Machine-learning estimates, not calculations

According to surrogate HSE06, a Hf vacancy defect adjacent to a substitutional Y impurity at the Hf site (Vac_Hf–Y_Hf) in HfZrO4 (hafnium zirconium oxide) [#7] (an ordered alloy) has a pairing energy (E_F at the CBM, energy cost of separating the pair) of -0.45 eV.
According to ML-predicted HSE06, a substitutional Nb impurity at the C site adjacent to a substitutional Ga impurity at the Si site (Nb_C–Ga_Si) in 4H-SiC has a pairing energy (Ga_Si^{-} + Nb_C^{+} → (Ga_Si–Nb_C)^{0}, energy cost of separating the pair) of 0.9 eV.
According to ML-estimated HSE06, Lu on Al's site next to Mg on Al's site in θ-Al2O3 [C2/m] has a pairing energy (Lu_Al^{0} + Mg_Al^{-} → (Lu_Al–Mg_Al)^{-}, energy cost of separating the pair) of 0.05 eV.
At the ML-estimated HSE06 level, a substitutional Sn impurity at the Hf site adjacent to a substitutional B impurity at the Hf site (Sn_Hf–B_Hf) in monoclinic HfO2 [#14] shows a pairing energy (neutral pair from neutral constituents, energy cost of separating the pair) of 0.25 eV.
At the estimated HSE06 level, a substitutional Sn impurity at the Ga site adjacent to a substitutional P impurity at the N site (Sn_Ga–P_N) in hexagonal GaN shows a pairing energy (neutral pair from neutral constituents, energy cost of separating the pair) of -0.06 eV.
According to ML-HSE06, a Zr vacancy defect adjacent to a substitutional Se impurity at the O site (Vac_Zr–Se_O) in monoclinic ZrO2 has a pairing energy (Se_O^{0} + Vac_Zr^{2-} → (Se_O–Vac_Zr)^{2-}, energy cost of separating the pair) of 3.83 eV.